Predictions of a model fitted to DFT (not first-principles results).

ML-r²SCAN run on Al3Au4Cu (#139) finished: free-carrier plasma frequency = 7.4 eV
ML-r²SCAN run on Ca2Ta18Zn29 (R-3m) finished: free-carrier plasma frequency = 2.4 eV
ML-r²SCAN run on CrThCN2 (#123) finished: free-carrier plasma frequency = 3.4 eV
ML-r²SCAN run on Al3Ta5C (#193) finished: free-carrier plasma frequency = 3.0 eV
ML-r²SCAN run on ZnAg3La2 (#69) finished: free-carrier plasma frequency = 3.9 eV
ML-r²SCAN run on Sc5MnTi (#2) finished: free-carrier plasma frequency = 1.4 eV
ML-r²SCAN run on Ni8Ti3Hf3Ge8 (#71) finished: free-carrier plasma frequency = 1.7 eV
ML-r²SCAN run on Ag2NbO3 (P-1) finished: free-carrier plasma frequency = 3.0 eV
ML-r2SCAN+rVV10 run on La3Sc3Al2S10 (C2/m) finished: free-carrier plasma frequency = 1.7 eV
ML-r²SCAN run on Zn2GaAl9 (P4/mmm) finished: free-carrier plasma frequency = 9.9 eV
ML-r²SCAN run on Sn3Al21C16 (#185) finished: plasma energy ħω_p (r2SCAN) = 2.0 eV
ML-r²SCAN run on In3Li12Hf (#123) finished: free-carrier plasma frequency = 3.7 eV
ML-r²SCAN run on PdPt3Sc2 (#194) finished: free-carrier plasma frequency = 3.1 eV
ML-r²SCAN run on Ga4CrGe (#8) finished: free-carrier plasma frequency = 3.5 eV
ML-r2SCAN+rVV10 run on La8As3P4 (#12) finished: free-carrier plasma frequency = 2.2 eV
ML-r²SCAN run on Sb5Zn2Al (#55) finished: free-carrier plasma frequency = 1.9 eV